crystal	space group	system	method	remark	result
SnAg₂Te₂S	Cmc2₁, no. 36	Bi atom occupying a Sn lattice site, in the growth that favours it most	ML-r²SCAN+rVV10 with HSE06 band edges	further charges may be stable	ΔHf (EF = E_VBM + Eg/2) 0.80 eV
Ga₃PSe₃	C222₁, no. 20	carriers: holes	ML-HSE06 with spin-orbit coupling where it matters, averaged at 300 K, over all directions	-	⟨mh*⟩ (HSE06) 0.72 mₑ
half-Heusler YPtSb(110) on an orthorhombic InGaN₂(010) [wurtzite (10-10)] substrate	-	-	ML-r²SCAN+rVV10 with HSE06 band edges	-	VBO (film relative to the substrate) 1.71 eV
In₈Ca₃Te₈S₆	P1, no. 1	-	ML-r²SCAN+rVV10	-	effective mass of holes 2.18 mₑ
CdS/Al₀.₆₂₅Ga₀.₃₇₅As₀.₆₈₇₅P₀.₃₁₂₅ heterojunction, strained to Ge (110)	-	-	ML-HSE06+SOC	this method failed a lab check	CBO (second layer relative to the first layer) 0.91 eV
langasite-type NbAl₃Ca₃Si₂O₁₄	-	La atom occupying a Ca lattice site	ML-r²SCAN with HSE06 band edges	further charges may be stable	trap level Et − Ev (+1/0) 4.40 eV
Nb₃Rh/c-BN(001)	-	-	ML-r²SCAN with HSE06 band edges	this method failed a lab check	electron Schottky barrier 3.43 eV
ordered Mg₀.₃Zn₀.₇F₂	P2/m, no. 10	-	ML-r2SCAN	-	low-frequency dielectric constant 7.4
Ag₃As₂O₈	P-1, no. 2	-	ML-r2SCAN	-	ΔHf -0.75 eV per atom
Sc₅Mg₁₀HfEr₆	Cmcm, no. 63	neutral missing Sc atom, Sc-rich	ML-r2SCAN	-	formation energy E_f 1.57 eV
TiCuKTe₃	Cmcm, no. 63	-	ML-r²SCAN+rVV10	-	K0 32.9 GPa
Ti2VP3O14	R-3	(0001) surface, from the bulk band edges	ML-r2SCAN	-	ionization energy 8.96 eV
Bi₂YNa₃S₆(010) surface	C2/m, no. 12	-	ML-r²SCAN+rVV10	-	ionization energy 5.21 eV
LTT NiPr₂O₄(100) surface	-	from the bulk band edges	ML-r2SCAN	4f levels left out	ionization energy 5.04 eV
Ti₄AgTe₂Se₆(100) surface	C2/m, no. 12	-	ML-r²SCAN+D4	-	work function Φ 4.78 eV
SnGaNa(331) surface	F-43m, no. 216	-	ML-r2SCAN	-	surface energy σ 0.57 J m-2